ML-r²SCAN + SOC gives TmGaTeO6 in P21/m, monoclinic a spin splitting ΔE_VB of 0.00 meV.
ML-r²SCAN + SOC gives Rb2NaI3F18 in P-1, triclinic a spin splitting ΔE_VB of 0.00 meV.
ML-r²SCAN + SOC predicts that C13H13ClTa2O3 in P21, monoclinic has a spin splitting ΔE_VB of 3.36 meV.
ML-r²SCAN + SOC gives Y8Sc4Ga3Sb3Te27 in P2/m, monoclinic a spin splitting ΔE_VB of 0.00 meV.
ML-r²SCAN + SOC gives CsCaYBr6 in P-31c, trigonal a spin splitting ΔE_VB of 0.00 meV.
ML-r²SCAN + SOC predicts that C13H6F5PO2 in P-1, triclinic has a spin splitting ΔE_VB of 0.00 meV.
ML-r²SCAN + SOC predicts that GeNb2O6 in R3 has a spin splitting ΔE_VB of 2.01 meV.
ML-r²SCAN + SOC gives Ba4Ti9Mo3N4O22 in P-1, triclinic a spin splitting ΔE_VB of 0.00 meV.
ML-r²SCAN + SOC gives Rb6Na9Li15Ca5Cl40 in R-3, rhombohedral a spin splitting ΔE_VB of 0.00 meV.
ML-r²SCAN + SOC gives Fr2CaTa4Fe2O15 in R3m a spin splitting ΔE_VB of 0.09 meV.
ML-r²SCAN + SOC gives ordered Ba0.5Ca0.5Te in P63/m, hexagonal a spin splitting ΔE_VB of 0.00 meV.
ML-r²SCAN + SOC gives Sr3CrN3 in Cmcm, orthorhombic a spin splitting ΔE_VB of 0.00 meV.
ML-r²SCAN + SOC gives LiTaSe2 in P63/mmc, hexagonal a spin splitting ΔE_VB of 0.00 meV.
ML-r²SCAN + SOC predicts that Ba2AuBi in Fm-3m, cubic has a spin splitting ΔE_VB of 0.00 meV.
ML-r²SCAN + SOC gives RbAg2RhF6 in R-3, rhombohedral a spin splitting ΔE_VB of 0.00 meV.
ML-r²SCAN + SOC predicts that RbBe(BH4)3 in P21/c, monoclinic has a spin splitting ΔE_VB of 0.00 meV.